Approximate values: calculated results with some random noise added.

Within approximate DFT-HSE06, the segregation energy from bulk AlN for Sc in place of Al or Ga at the interface of AlN on GaN(0001) (2.85×10¹⁴ per cm²) comes to 0.04 eV.
[approximate r2SCAN+rVV10 with HSE06 band edges] The conduction band discontinuity ΔE$_c$ (positive if higher in arsenene) for a vertical arsenene/WSi$_2$N$_4$ heterostructure of monolayers is about -0.50 eV.
For migration of the Mo interstitial in hexagonal BN (+2 charge state, unpaired electrons: 2), we find the approximate DFT-HSE06 (0 0 1) in-plane migration barrier to be 2.2 eV.
For vacancy-assisted diffusion of substitutional N on O sites in garnet Y$_3$Al$_5$O$_{12}$ (+1 charge state), the migration barrier for 3D diffusion at the approximate DFT-HSE06 level of theory is 1.61 eV.
For B migration by the vacancy mechanism in InP (F-43m, zinc-blende, on In's site, paired with a vacancy of In, charge -3), the highest transition state energy for dopant hopping at the approximate DFT-r2SCAN level of theory is 2.86 eV.
[approximate r2SCAN with HSE06 band edges] The n-type barrier height for VSi$_2$/AlGaN$_2$(000$\bar{1}$) (remark: this method failed its lab check) is 0.63 eV.
The approximate HSE06+SOC prediction for the valence band discontinuity ΔE$_v$ (positive if higher in Al$_{0.125}$Ga$_{0.875}$As$_{0.625}$P$_{0.375}$) of Al0.125Ga0.875As0.625P0.375/GaP on GaP(001) is about 0.5 eV.
The predicted (0 0 1) in-plane migration barrier for migration of the Hf interstitial in wurtzite AlN (+2 charge state), using approximate DFT-HSE06, is about 2.18 eV.
The grain boundary segregation free energy obtained with approximate DFT-r2SCAN for Ti in the Ru matrix (T = 650 K) is about -0.3 eV.
Modelling a Si substitutional on La neighboring a Ge substitutional on La in hexagonal La$_2$O$_3$ with approximate DFT-HSE06, one finds that the complex binding energy (positive if bound) for neutral pair from neutral constituents is about 2.79 eV.
For vacancy-assisted diffusion of substitutional Ti on Rh sites in fcc Rh, the approximate DFT-r2SCAN E$_f$^vac is about 1.91 eV.
Result for sulfur substituted for phosphorus at the interface of In$_{0.5}$Al$_{0.5}$P grown on In$_{0.5}$Ga$_{0.5}$P(001) (incorporated dose: 1.55x10^14 at/cm2), approximate DFT-r2SCAN level, energy on the P site in the first atomic layer of In$_{0.5}$Ga$_{0.5}$P relative to the main interface site: -0.03 eV.
Q: What is the approximate PBE0 (-1/-2) level relative to the valence band maximum for an Al-site vacancy neighboring a Hf substitutional on Al in wurtzite AlN (P6$_3$mc)? A: 2.95 eV.
As for Sc on Hf's site next to Ti on Hf's site in HfO2 (Pca21), the complex binding energy (positive if bound) for (Sc$_{\mathrm{Hf}}$-Ti$_{\mathrm{Hf}}$)′′ formed from Sc$_{\mathrm{Hf}}$′ + Ti$_{\mathrm{Hf}}$′ with approximate DFT-r2SCAN comes out at 0.24 eV.
